According to ML-r²SCAN, monoclinic LiLa₂SbO₆ (space group P2₁/c) has a mean κ_lat at 300 K with no phonon–isotope scattering (r2SCAN phonon BTE) of 2.59 W/(m K).
According to ML-r²SCAN+rVV10, Ba2MgSbAs (space group Cmc21) (at 300 K) has an isotope-pure lattice thermal conductivity (LTC) of 2.04 W/(m K).
At the ML-r²SCAN+rVV10 level, In2Te2Se (space group Imm2) (at 300 K) shows an isotope-pure lattice thermal conductivity (LTC) of 2.50 W/(m K).
At the ML-r²SCAN+U level, Ni3Fe6TeO15 (space group R3c) (at 300 K) shows an isotope-pure lattice thermal conductivity (LTC) of 9.2 W/(m K).
At the ML-r²SCAN level, hexagonal PbScBi₃Si₃O₁₃ (space group P6₃) (temperature: 300) shows a mean κ_lat at 300 K with no phonon–isotope scattering (r2SCAN phonon BTE) of 1.07 W/(m K).
According to ML-r²SCAN, tetragonal CaSmYO₄ (space group I4mm) has a mean κ_lat at 300 K with no phonon–isotope scattering (r2SCAN phonon BTE) of 3.20 W/(m K).
According to ML-r²SCAN+rVV10, rhombohedral LiGe₃SbSe₅ (space group R3m) has a mean κ_lat at 300 K with no phonon–isotope scattering (r2SCAN phonon BTE) of 1.08 W/(m K).
According to ML-r²SCAN+U, monoclinic ZnAu₂O₄ (space group C2/m) (at 300 K) has an isotope-pure lattice thermal conductivity (LTC) of 9.2 W/(m K).
At the ML-r²SCAN+rVV10 level, tetragonal Cu₂MoSe₄ (space group I4̄2m) (temperature: 300) shows a mean κ_lat at 300 K with no phonon–isotope scattering (r2SCAN phonon BTE) of 5.1 W/(m K).
According to ML-r²SCAN, tetragonal ordered Cd₀.₅Zn₀.₅SiP₂ (space group I4̄) has a mean κ_lat at 300 K with no phonon–isotope scattering (r2SCAN phonon BTE) of 16.1 W/(m K).
According to ML-r²SCAN+rVV10, AgInSe2 (space group Pna21) (temperature: 300) has a mean κ_lat at 300 K with no phonon–isotope scattering (r2SCAN phonon BTE) of 0.63 W/(m K).
At the ML-r²SCAN+U level, ZrMoO4 (space group I41/amd) (at 300 K) shows an isotope-pure lattice thermal conductivity (LTC) of 13.8 W/(m K).